Approximate values: calculated results with some random noise added.

Next is F migration by the vacancy mechanism in Al2O3 (R-3c, corundum, on O's site, paired with a vacancy of O, charge +3) (remark: The guest and the vacancy have formal charges of one sign, so they may repel, and be kept together only by the definition), where approximate HSE06 puts the migration barrier for 3D diffusion at 1.53 eV.
What does approximate HSE06 give for the migration barrier along [0 1 0] of magnesium hopping between interstitial positions in Ga2O3 (gallium oxide) (C2/m, No. 12, β-phase, charge state +2)? about 0.1 eV.
With approximate r2SCAN, the migration barrier along [0 0 1] for arsenic hopping between interstitial positions in SiO2 (silica) (P3_221, No. 154, α-quartz, charge state -1) is about 0.92 eV.
In the case of oxygen hopping between interstitial positions in ZnS (zinc sulfide) (F-43m, No. 216, zinc-blende, charge state 0), the migration barrier for 3D diffusion from approximate r2SCAN is about 1.42 eV.
Approximate r2SCAN puts the migration barrier along [0 1 0] for zirconium hopping between interstitial positions in Al2O3 (alumina) (C2/m, No. 12, θ-phase, charge state +4) (remark: r2SCAN's barrier changed by +0.51 eV from the smaller supercell to the larger, so it may not be converged in the cell's size; In r2SCAN a form with the displaced host atom further from the guest, or the host further rearranged, lies up to 0.3 eV below the lowest compact form) at about 1.92 eV.
This section concerns vacancy-assisted diffusion of substitutional beryllium on zinc sites in ZnSe (zinc selenide) (F-43m, No. 216, zinc-blende, charge state -2), whose migration barrier for 3D diffusion in approximate HSE06 is about 1.46 eV.
Result for Be migration by the interstitial mechanism in In2O3 (Ia-3, bixbyite, charge +2), approximate r2SCAN level, migration barrier for 3D diffusion: about 1.53 eV.
For the migration barrier along [0 1 1] of Au migration by the vacancy mechanism in TiSi2 (Fddd, C54, on Ti's site, paired with a vacancy of Ti), approximate r2SCAN yields about 4.32 eV.
The entry for magnesium hopping between interstitial positions in Ge (germanium) (Fd-3m, No. 227, diamond-cubic, charge state +2) records the approximate HSE06 migration barrier for 3D diffusion as 0.76 eV.
The approximate HSE06 value of the migration barrier along [0 1 0] for K migration by the interstitial mechanism in InGaZnO4 (P2/m, ordered crystalline, charge +1) (remark: r2SCAN's barrier changed by -0.36 eV from the smaller supercell to the larger, so it may not be converged in the cell's size; In r2SCAN a form with the displaced host atom further from the guest, or the host further rearranged, lies up to 0.2 eV below the lowest compact form) is about 1.18 eV.
In the approximate r2SCAN description of vacancy-assisted diffusion of substitutional sulfur on oxygen sites in Y3Al5O12 (YAG) (Ia-3d, No. 230, garnet, charge state 0) (remark: At the highest saddle the closed shell isn't the lowest electronic state), the migration barrier along [1 -1 -1] is about 3.51 eV.
Question: For sodium hopping between interstitial positions in Al2O3 (alumina) (C2/m, No. 12, θ-phase, charge state +1), what is the migration barrier along [0 1 0] in approximate r2SCAN? Answer: 0.16 eV.
Note that the approximate HSE06 migration barrier along [1 0 0] for Zr migration by the interstitial mechanism in HfO2 (P21/c, monoclinic, charge +4) is 2.60 eV.
Using approximate r2SCAN, we find that the migration barrier for 3D diffusion for F migration by the interstitial mechanism in Sc2O3 (Ia-3, bixbyite, charge -1) is about 1.85 eV.
The entry for indium hopping between interstitial positions in ZnSe (zinc selenide) (F-43m, No. 216, zinc-blende, charge state +3) records the approximate HSE06 migration barrier for 3D diffusion as about 1.38 eV.
For the migration barrier along [0 0 1] of bromine hopping between interstitial positions in HfSiO4 (hafnium silicate) (I4_1/amd, No. 141, zircon-type, charge state -1) (remark: In r2SCAN a form with the displaced host atom further from the guest, or the host further rearranged, lies up to 1.1 eV below the lowest compact form), approximate r2SCAN yields about 0.5 eV.
